Learned estimates of DFT results (not calculations)

When Zn(0001) on AlPO4(10−12) (berlinite structure) is calculated with ML-r2SCAN+rVV10 with HSE06 band edges, the Schottky barrier Φ_n is 2.43 eV.

When orthorhombic Ag2Nb2S5 in #63 is calculated with ML-r2SCAN+rVV10, the heat of formation is -0.82 eV/atom.